According to ML-r²SCAN+rVV10, Y4Te3Se [Cmmm] has an imaginary part of the relative permittivity at 633 nm of 6.